Estimates, from a fitted model

Columns: ML-estimated band gap [electronvolts]; ML-estimated enthalpy of formation [eV/atom]; ML-estimated bulk modulus [GPa]; ML-estimated shear modulus [GPa]
MoTa12O33 (C2, monoclinic), 3.8 -2.94 170 71
TaNaO2, 2.3 -2.48 170 110
K3Ag9P4Se16, 2.0 -0.39 33 11
P21/m Li5GaS4, 3.9 -1.40 42 25
Co3S2MoO10, 2.7 -1.50 57 29
Mg3K3BAs3P, 1.7 -0.62 26 14
Mo3Na5CsO12, 4.5 -2.19 39 21
Sc4Ti3O12, 3.8 -3.61 180 90
CuI2, 1.5 -0.23 18 9
ErGeBO5, 5.7 -2.89 160 77
CsHSe, 3.7 -0.85 13 6.6
Y(CuS)3, 1.7 -1.05 78 34
DyCl3O9, 6.9 -0.72 30 14
Rb3PrCl5.76Br0.24, 6.0 -2.41 16 7.5
Gd4SnTe4O4, 0.65 -2.42 56 28
Li2CeN2, 2.0 -1.16 100 67
CdBaSiO4, 4.5 -2.77 90 36
Ca2MgMoO6, 2.7 -2.89 140 77
GeIr2PtO8, 1.2 -1.02 280 100
SbCl2, 3.2 -0.79 18 9
CdLiPS4, 3.3 -0.78 33 16
SnGa2Ag2Se6, 1.7 -0.50 36 17
Ge0.9Sn0.1Se2, 2.2 -0.34 20 13
CaLa1.88Co0.12Se4, 1.8 -2.20 62 28